Neural-network predictions

tetragonal LaYbTe4Rh6 [I41/amd]; ML-r²SCAN; ε2 at 0.75 eV excluding the intraband (Drude) term: 32.2
monoclinic Mg28Zr2Ni7Ge2Pt8 [P21/m]; ML-r²SCAN; ε2 at 0.75 eV excluding the intraband (Drude) term: 62
rhombohedral Sn3HfAg8 [R3m]; ML-r²SCAN; ε2 at 0.75 eV excluding the intraband (Drude) term: 68
orthorhombic Y3Na5 [Cmcm]; ML-r²SCAN; ε2 at 0.75 eV excluding the intraband (Drude) term: 45.2